At the ML-r2SCAN+D3 level, a-Ge<sub>54</sub>Se<sub>28</sub>Te<sub>18</sub> (remark: a learned potential made the glass) shows a predicted gap without tail states of 1.19 eV.
At the ML-HSE06 level, amorphous Al50As39Sc11 oxide (remark: a learned potential made the glass) shows a predicted gap with tail states of 4.95 eV.